PbTh(PO4)2 [P-1] by ML-r2SCAN (remark: without LO-TO splitting) -> maximum zone-center phonon frequency (no LO-TO splitting) 1124 cm⁻¹
LaSc4AgO8 [C2, No. 5] by ML-r2SCAN (remark: without LO-TO splitting) -> maximum zone-center phonon frequency (no LO-TO splitting) 649 cm⁻¹
LaNbGe [I4/mmm, No. 139] by ML-r2SCAN (remark: without LO-TO splitting) -> maximum zone-center phonon frequency (no LO-TO splitting) 221 cm⁻¹
Ni4InSe8 [P31m] by ML-r2SCAN (remark: without LO-TO splitting) -> maximum zone-center phonon frequency (no LO-TO splitting) 269 cm⁻¹
SrSc2F8 [C2/m, No. 12] by ML-r2SCAN (remark: without LO-TO splitting) -> maximum zone-center phonon frequency (no LO-TO splitting) 516 cm⁻¹
Sc9In4W4O6 [P-3m1, No. 164] by ML-r2SCAN (remark: without LO-TO splitting) -> maximum zone-center phonon frequency (no LO-TO splitting) 514 cm⁻¹
Ca2Al5F19 [P-1, No. 2] by ML-r2SCAN (remark: without LO-TO splitting) -> maximum zone-center phonon frequency (no LO-TO splitting) 729 cm⁻¹
ordered SrMo0.5W0.5O4 [P-1, No. 2] by ML-r2SCAN (remark: without LO-TO splitting) -> maximum zone-center phonon frequency (no LO-TO splitting) 967 cm⁻¹
BaCu2AlO4F [I4/mcm, No. 140] by ML-r2SCAN (remark: without LO-TO splitting) -> maximum zone-center phonon frequency (no LO-TO splitting) 830 cm⁻¹
K2Ca2(CO3)3 [R3] by ML-r2SCAN (remark: without LO-TO splitting) -> maximum zone-center phonon frequency (no LO-TO splitting) 1477 cm⁻¹
Ta6Mg5O15 [R32, No. 155] by ML-r2SCAN+U (remark: without LO-TO splitting) -> maximum zone-center phonon frequency (no LO-TO splitting) 762 cm⁻¹
Ca2VInSiGe3O14 [P-1, No. 2] by ML-r2SCAN (remark: without LO-TO splitting) -> maximum zone-center phonon frequency (no LO-TO splitting) 970 cm⁻¹